{"compound": "tetragonal Ga8PdSc2", "space_group": "P4/mmm, no. 123", "method": "ML-DFT-r2SCAN", "rms electron group velocity at EF [×10⁵ m/s]": 7.65}
{"compound": "trigonal Al15OsC8", "space_group": "P3m1, no. 156", "method": "ML-DFT-r2SCAN", "rms electron group velocity at EF [×10⁵ m/s]": 3.97}
{"compound": "trigonal Ti2HfC3", "space_group": "P-3m1, no. 164", "method": "ML-DFT-r2SCAN", "rms electron group velocity at EF [×10⁵ m/s]": 6.74}
{"compound": "hexagonal Mo2PdZr6", "space_group": "P-62m, no. 189", "method": "ML-DFT-r2SCAN", "rms electron group velocity at EF [×10⁵ m/s]": 2.62}
{"compound": "Sc5Zn7Ga16Cu7", "space_group": "Imm2", "method": "ML-DFT-r2SCAN", "rms electron group velocity at EF [×10⁵ m/s]": 5.87}
{"compound": "orthorhombic YHfB2", "space_group": "Amm2, no. 38", "method": "ML-DFT-r2SCAN", "rms electron group velocity at EF [×10⁵ m/s]": 4.52}
{"compound": "cubic Ga2Ru3Nd5", "space_group": "I2_13, no. 199", "method": "ML-DFT-r2SCAN", "rms electron group velocity at EF [×10⁵ m/s]": 2.15}
{"compound": "Co3La3Si4", "space_group": "Amm2", "method": "ML-DFT-r2SCAN", "rms electron group velocity at EF [×10⁵ m/s]": 2.19}
{"compound": "Mn2Ni2AgRu3", "space_group": "I4/mmm", "method": "ML-DFT-r2SCAN", "rms electron group velocity at EF [×10⁵ m/s]": 3.42}
{"compound": "cubic Mn (manganese)", "space_group": "Im-3m, no. 229", "method": "ML-DFT-r2SCAN", "rms electron group velocity at EF [×10⁵ m/s]": 4.92}
{"compound": "tetragonal CoMo2B2", "space_group": "P4/mbm, no. 127", "method": "ML-DFT-r2SCAN", "rms electron group velocity at EF [×10⁵ m/s]": 3.45}
{"compound": "tetragonal BiGa3Pt4Ca2", "space_group": "P-4m2, no. 115", "method": "ML-DFT-r2SCAN", "rms electron group velocity at EF [×10⁵ m/s]": 5.94}
{"compound": "Zr2TiC3", "space_group": "P-3m1", "method": "ML-DFT-r2SCAN", "rms electron group velocity at EF [×10⁵ m/s]": 6.46}
{"compound": "SrNi2Cu", "space_group": "R3m", "method": "ML-DFT-r2SCAN", "rms electron group velocity at EF [×10⁵ m/s]": 4.87}
{"compound": "CaLa3C", "space_group": "Pm-3m", "method": "ML-r²SCAN+rVV10", "rms electron group velocity at EF [×10⁵ m/s]": 3.14}
{"compound": "rhombohedral Pt2Ni9Ti2TaSc2", "space_group": "R-3m, no. 166", "method": "ML-DFT-r2SCAN", "rms electron group velocity at EF [×10⁵ m/s]": 2.30}
{"compound": "orthorhombic MgZr3P4", "space_group": "Cmmm, no. 65", "method": "ML-DFT-r2SCAN", "rms electron group velocity at EF [×10⁵ m/s]": 6.42}
{"compound": "orthorhombic TaIn4", "space_group": "Ibam, no. 72", "method": "ML-DFT-r2SCAN", "rms electron group velocity at EF [×10⁵ m/s]": 6.04}
{"compound": "cubic AgIr4Y", "space_group": "F-43m, no. 216", "method": "ML-DFT-r2SCAN", "rms electron group velocity at EF [×10⁵ m/s]": 3.26}
{"compound": "hexagonal Cu12La2P7", "space_group": "P-6, no. 174", "method": "ML-DFT-r2SCAN", "rms electron group velocity at EF [×10⁵ m/s]": 3.34}
{"compound": "tetragonal Ga3AlIr4Y2", "space_group": "P-4m2, no. 115", "method": "ML-DFT-r2SCAN", "rms electron group velocity at EF [×10⁵ m/s]": 5.25}
{"compound": "orthorhombic Sn2Mg2La3", "space_group": "Immm, no. 71", "method": "ML-DFT-r2SCAN", "rms electron group velocity at EF [×10⁵ m/s]": 3.20}
{"compound": "tetragonal ScPd5Sb", "space_group": "P4/mmm, no. 123", "method": "ML-DFT-r2SCAN", "rms electron group velocity at EF [×10⁵ m/s]": 5.49}
{"compound": "trigonal Co3Ge2Ni", "space_group": "P-3m1, no. 164", "method": "ML-DFT-r2SCAN", "rms electron group velocity at EF [×10⁵ m/s]": 4.91}
{"compound": "monoclinic Ir2Ca5Ge5", "space_group": "C2/m, no. 12", "method": "ML-DFT-r2SCAN", "rms electron group velocity at EF [×10⁵ m/s]": 4.02}
{"compound": "rhombohedral WNb2Zr6NaCs2", "space_group": "R3m, no. 160", "method": "ML-r²SCAN+rVV10", "rms electron group velocity at EF [×10⁵ m/s]": 2.75}
{"compound": "Y4Co3Rh", "space_group": "Pmmm", "method": "ML-DFT-r2SCAN", "rms electron group velocity at EF [×10⁵ m/s]": 4.70}
{"compound": "La3Cu2Zn2As4", "space_group": "P-3m1", "method": "ML-DFT-r2SCAN", "rms electron group velocity at EF [×10⁵ m/s]": 3.70}
{"compound": "YHfCd10Fe2", "space_group": "Amm2", "method": "ML-DFT-r2SCAN", "rms electron group velocity at EF [×10⁵ m/s]": 3.79}
{"compound": "orthorhombic SnPt6Ni5", "space_group": "Immm, no. 71", "method": "ML-DFT-r2SCAN", "rms electron group velocity at EF [×10⁵ m/s]": 3.63}
{"compound": "orthorhombic Au6Cu5Rh", "space_group": "Immm, no. 71", "method": "ML-DFT-r2SCAN", "rms electron group velocity at EF [×10⁵ m/s]": 6.75}
{"compound": "Hf3Ta5Ti2Sn5O30", "space_group": "P4/nmm", "method": "ML-DFT-r2SCAN", "rms electron group velocity at EF [×10⁵ m/s]": 2.74}